Output of a DFT surrogate

With ML-r²SCAN and r²SCAN+rVV10, we obtain for NaLi2Bi (#164) an electronic contribution to the dielectric constant of 8.7.
Calculations on CdSbS2Cl (#62) with ML-HSE06 yield an electronic contribution to the dielectric constant of 6.81.
With ML-r²SCAN, we obtain for ordered K0.25Na1.75PbF6 (#148) an electronic contribution to the dielectric constant of 2.20.
Calculations on MgAl2SnO6 (#146) with ML-r²SCAN yield an electronic contribution to the dielectric constant of 3.41.
Calculations on Cs3Ac2NpGe2Se8 (#14) with ML-r²SCAN and r²SCAN+rVV10 yield an electronic contribution to the dielectric constant of 5.63.
Calculations on Tm3O4F (#166) with ML-HSE06 yield an electronic contribution to the dielectric constant of 3.57.
With ML-HSE06, we obtain for La2ZnO4 (C2/m) an electronic contribution to the dielectric constant of 3.67.
Calculations on TlCaBr3 (Pnma) with ML-HSE06 yield an electronic contribution to the dielectric constant of 3.63.
With ML-r²SCAN, we obtain for Co2Bi2TeMoO12 (#4) a r2SCAN electronic dielectric constant of 6.13.
Calculations on Li3Mn2USe6 (#14) with ML-r²SCAN and r²SCAN+rVV10 yield an electronic contribution to the dielectric constant of 8.3.
Calculations on C11H16BNO4 (#4) with ML-HSE06 yield an electronic contribution to the dielectric constant of 2.55.
With ML-r²SCAN, we obtain for ZrVCl6 (P-31c) a r2SCAN electronic dielectric constant of 3.73.
Calculations on Na2NiTiO4 (P2/m) with ML-HSE06, on the structure from r²SCAN yield an electronic contribution to the dielectric constant of 3.96.
Calculations on Ca8Nb4Sn3O22 (#2) with ML-r²SCAN yield a r2SCAN electronic dielectric constant of 4.98.
Calculations on Ge13Se9S2O6 (#4) with ML-r²SCAN and r²SCAN+rVV10 yield an electronic contribution to the dielectric constant of 6.79.
With ML-HSE06, we obtain for TaAl2Si3O11 (#174) an electronic contribution to the dielectric constant of 2.82.
With ML-r²SCAN and r²SCAN+rVV10, we obtain for Ba7H12Cl2 (#174) an electronic contribution to the dielectric constant of 3.70.
Calculations on La2TbTi4FeO14 (#2) with ML-r²SCAN+U and HSE06 yield an electronic contribution to the dielectric constant of 5.13.
With ML-r²SCAN and r²SCAN+rVV10, we obtain for MgAl2Se4 (#82) an electronic contribution to the dielectric constant of 4.95.
Calculations on Zn3NiMnO6 (#167) with ML-r²SCAN+U and HSE06 yield an electronic contribution to the dielectric constant of 5.01.
Calculations on Hf3Zn2Cu4O12 (R3) with ML-r²SCAN and r²SCAN+rVV10 yield an electronic contribution to the dielectric constant of 5.08.
Calculations on Cs2MgF4 (#62) with ML-r²SCAN yield a r2SCAN electronic dielectric constant of 2.11.
Calculations on B2SeTe2 (#14) with ML-r²SCAN and r²SCAN+rVV10 yield an electronic contribution to the dielectric constant of 7.76.
With ML-HSE06, we obtain for LuAgO2 (#166) an electronic contribution to the dielectric constant of 4.29.